Properties predicted by machine learning for real and hypothetical materials (not simulated directly).

crystal, space group, system, functional, remark, result
"HgZnTe (Hg content 6.25%)/Hg0.125Mg0.875S0.25Se0.4375Te0.3125 heterojunction, pseudomorphic on CdSe0.5Te0.5(001)", -, -, ML-HSE06 + spin-orbit coupling, this method failed a lab check, conduction band offset (Hg0.125Mg0.875S0.25Se0.4375Te0.3125 relative to Hg0.0625Zn0.9375Te) -0.3 eV
amorphous Zr44N15Si23H18 at 3.127 g/cm³, -, -, ML-r²SCAN+rVV10, a learned potential made the glass, energy of formation ΔEf -0.5 eV atom⁻¹
amorphous Ti58Sr14Hf16W12, -, -, ML-r²SCAN, a learned potential made the glass; the modulus is about 15% above a fully relaxed glass's, Young's modulus of elasticity 58 GPa
hexagonal CaNi2Cu3, P6/mmm, -, ML-r²SCAN, -, formation energy from the elements -0.1 eV atom⁻¹
EuSi2/InP(110) interface, -, -, ML-r²SCAN with HSE06 band edges, this method failed a lab check, barrier height ΦBn 0.2 eV
film of cubic AlAs(110) on β-NaN3(11-20), -, -, ML-r²SCAN+rVV10 with HSE06 band edges, -, valence band offset (AlAs relative to NaN3) 2.6 eV
"I4/mmm TiAl3(101) on P63/mmc MoTe2(0001), fit 2", -, -, ML-r²SCAN+rVV10, this method failed a lab check, W_sep 0.9 J/m²
Co2FeGa, Fm-3m, (311) surface, ML-r²SCAN, -, work function φ 4.3 eV